Estimated by a model fitted to DFT

polar orthorhombic HfO2, nearest-neighbor pair of an extra, interstitial Mn atom and a Na atom occupying a Hf site by ML-estimated HSE06 => binding energy (attraction positive) for Na_Hf(-3) + Mn_i(+1) → Na_Hf–Mn_i(-2) 1.31 eV